crystal	space group	functional	sound velocity v_T (shear mode) [km s⁻¹]
Ca2Ir3GaGe4	P-4m2	ML-r2SCAN meta-GGA	1.70
orthorhombic GeSbSr	Fmm2	ML-r2SCAN+rVV10	1.73